Estimates for ideal, clean interfaces

According to ML-r2SCAN+rVV10, tetragonal Zr3GeO8(001) covered by cubic LuRh2(100) (remark: this method failed a lab check: work of separation) has a work of separation of 2.8 J m⁻². According to ML-r2SCAN+rVV10, trigonal Mg3Nb6O11(11-20) covered by orthorhombic HfSi(110) (remark: this method failed a lab check: work of separation) has a work of separation of 1.9 J m⁻². According to ML-r2SCAN+rVV10, Fm-3m Xe(111) on F-43m ZnTe(111)B has a work of separation of 0.2 J m⁻². According to ML-r2SCAN+rVV10, monoclinic Sr2B2O5(001) covered by monoclinic Y2MoO6(010) has a work of separation of 1.1 J m⁻². At the ML-r2SCAN+rVV10 level, chalcopyrite CuBS2(110) covered by trigonal Ag2F(10-10) (remark: this method failed a lab check: work of separation) shows a work of separation of 0.8 J m⁻². According to ML-r2SCAN+rVV10, L21 Co2MnAl(100) covered by rutile RuO2(110) has a work of separation of 3.9 J m⁻². At the ML-r2SCAN+rVV10 level, tetragonal FePt(101) covered by trigonal TiSe2(0001) shows a work of separation of 1 J m⁻². According to ML-r2SCAN+rVV10, fcc Th(111) covered by bcc Na(110) has a work of separation of 0.8 J m⁻². At the ML-r2SCAN+rVV10 level, antiperovskite Na3OCl(100) covered by hexagonal SrAgP(10-14) shows a work of separation of 1 J m⁻². According to ML-r2SCAN+rVV10, Pm-3m LaSn3(111) on P63/mmc Pm(0001) has a work of separation of 2.1 J m⁻². According to ML-r2SCAN+rVV10, rhombohedral BiAlO3(11-20) covered by chalcopyrite CuInTe2(110) has a work of separation of 0.9 J m⁻². According to ML-r2SCAN+rVV10, tetragonal PrOI(001) covered by antiperovskite Ti3InN(100) (remark: this method failed a lab check: work of separation) has a work of separation of 0.6 J m⁻².